Crystal & Symmetry & Method & Absolute spin polarisation at the Fermi level [%] \\
\hline
V$_{3}$Co$_{2}$In$_{3}$ & P4/mmm, no. 123 & ML-DFT-r2SCAN & 0.4 \\
Ca$_{5}$ZnSi$_{3}$Ru$_{9}$Pb$_{3}$ & P$\bar{6}$m2, no. 187 & ML-DFT-r2SCAN & 6.5 \\
AlCuSi$_{2}$ & I4/mmm, no. 139 & ML-DFT-r2SCAN & 2.0 \\
PuMn2CoGe5 & Pmm2 & ML-DFT-r2SCAN & 0.4 \\